compound & functional & remark & hole barrier from the first layer into the second [eV] \\
\hline
junction between In$_{0.125}$Al$_{0.0625}$Ga$_{0.8125}$As$_{0.75}$Sb$_{0.25}$ and Al$_{0.0625}$In$_{0.9375}$P on InP(110) & ML-HSE06 + SOC & this method failed a lab check & 0.72 \\
junction between In$_{0.4375}$Al$_{0.1875}$Ga$_{0.375}$P and InP on InP(001) & ML-HSE06 + SOC & this method failed a lab check & 0.12 \\
junction between GaAs and GaP$_{0.5625}$As$_{0.4375}$ on InP(001) & ML-HSE06 + SOC & this method failed a lab check & 0.11 \\
In0.8125Ga0.1875As/In0.5Al0.5As on InP(001) & ML-HSE06 + SOC & this method failed a lab check & 0.36 \\
junction between Zn$_{0.6875}$Cd$_{0.3125}$S$_{0.3125}$Se$_{0.6875}$ and Al$_{0.5625}$Ga$_{0.4375}$As$_{0.125}$Sb$_{0.875}$ on In$_{0.625}$Al$_{0.375}$As(001) & ML-HSE06 + SOC & this method failed a lab check & -1.40 \\
junction between Ga$_{0.5625}$In$_{0.4375}$As and GaSb on GaSb(001) & ML-HSE06 + SOC & this method failed a lab check & -0.36 \\
junction between Al$_{0.0625}$Ga$_{0.9375}$As$_{0.5625}$Sb$_{0.4375}$ and Al$_{0.75}$Ga$_{0.25}$As$_{0.375}$P$_{0.625}$ on GaAs(110) & ML-HSE06 + SOC & this method failed a lab check & 1.24 \\
junction between GaSb and GaSb$_{0.875}$P$_{0.125}$ on In$_{0.0625}$Al$_{0.9375}$Sb(001) & ML-HSE06 + SOC & this method failed a lab check & 0.00 \\